* MgGaF5 (C2/c), F on Ga's site, in the growth that favours it most: ML-r²SCAN with HSE06 band edges (remark: further charges may be stable) ΔHf (EF = E_VBM + Eg/2) 3.9 eV
* As2PdPtPb2 (P4/mmm), (103) surface: ML-RPBE RPBE adsorption energy of H 0.0 eV
* thorium tantalum carbide (ThTaC₂) (Pnma): ML-r2SCAN meta-GGA modulus of rigidity 121 GPa
* Ba₇In₂SbN₂ (R3m): ML-HSE06 hybrid DFT predicted VBM–CBM gap 0.0 eV